Estimates from a network trained on simulations for known or invented materials:

formula & space group & method & bulk modulus [GPa] \\
\hline
Rh₄LuP₂ & P4₂/mnm, #136 & ML-DFT (r2SCAN) & 214 \\
Ba₃As₁₄ & R3̄m, #166 & ML-DFT (r2SCAN) & 24.8 \\
CsSc2SnTe2 & P-3m1 & ML-DFT (r2SCAN) & 37.5 \\
Al₃Ni₂Y₃ & Cmcm, #63 & ML-DFT (r2SCAN) & 82 \\
TaZnRh & P-3m1 & ML-DFT (r2SCAN) & 195 \\
AlNiSc & Pnna, #52 & ML-DFT (r2SCAN) & 114 \\
SnInAgSe₄ & I4̄, #82 & ML-r2SCAN+rVV10 & 31.3 \\
Nb8Rh23Ag & P4/mmm & ML-DFT (r2SCAN) & 265 \\
Zn₄HfPd₄ & I4/mmm, #139 & ML-DFT (r2SCAN) & 151 \\
MoGd₂O₆ & P2₁2₁2₁, #19 & ML-r2SCAN+U & 129 \\
V4TcMo & Cmmm & ML-DFT (r2SCAN) & 234 \\
Na2Si3O7 & P21/c & ML-DFT (r2SCAN) & 54 \\
LiHf3FeMo4O20 & P-421m & ML-DFT (r2SCAN) & 78 \\
VNi₇ & P2/m, #10 & ML-DFT-PBEsol & 237 \\
BeBi₄O₅ & I4̄, #82 & ML-DFT (r2SCAN) & 44.9 \\
Ba₃GeBr₂ & Fddd, #70 & ML-DFT (r2SCAN) & 21.5 \\